ML estimates for possibly hypothetical materials (not simulated directly)

Calculations on melt-quenched amorphous germanium-antimony-selenium (27 at.% Ge, 20 at.% Sb and 53 at.% Se) with ML-r²SCAN+D3 (remark: a learned potential made the glass) yield a formation energy E_f of -0.13 eV/atom.
Calculations on melt-quenched amorphous gallium-germanium-tellurium-selenium-sulfur (12 at.% Ga, 13 at.% Ge, 27 at.% Te, 6 at.% Se and 42 at.% S) with ML-r²SCAN+D3 (remark: a learned potential made the glass) yield a formation energy E_f of -0.27 eV/atom.